Calculated results with some random noise added

When Ge on Si's site next to interstitial O in quartz (SiO2) (space group P3221) is calculated with approximate HSE06, the binding energy in the neutral charge state is -0.11 eV.